Machine-learning estimates, not calculations

When Pu2C3-type Y2C3(110)/cubic BaSnO3(110) is calculated with estimated r2SCAN+rVV10 (remark: this method failed a lab check: work of separation), the work of separation (WoS) is 3.32 J m-2.

We ran estimated r2SCAN+rVV10 on tetragonal ZrAl3(001)/tetragonal ZnSiAs2(100) (remark: this method failed a lab check: work of separation) and found that its work of separation (WoS) is 1.48 J m-2.

When CrB-type NiB(010)/rhombohedral Sb(0001) is calculated with estimated r2SCAN+rVV10, the work of separation (WoS) is 1.14 J m-2.

We ran estimated r2SCAN+rVV10 on body-centered tetragonal In(101)/delafossite CuCrO2(01-12) (remark: this method failed a lab check: work of separation) and found that its work of separation (WoS) is 0.77 J m-2.

We ran estimated r2SCAN+rVV10 on hexagonal Zr5Si3(10-10)/tetragonal SnO2(110) (remark: this method failed a lab check: work of separation) and found that its work of separation (WoS) is 3.31 J m-2.

When Ta(110) on top of NbN(110) is calculated with estimated r2SCAN+rVV10 (remark: this method has passed no lab check, and failed one on pairs that react), the interfacial cleavage energy is 4.19 J m-2.

When α2-Ti3Al(0001)/tetragonal MnAl(001) is calculated with estimated r2SCAN+rVV10, the work of separation (WoS) is 4 J m-2.

We ran estimated r2SCAN+rVV10 on trigonal BaZnO2(0001)/cubic CsCl(110) and found that its work of separation (WoS) is 0.5 J m-2.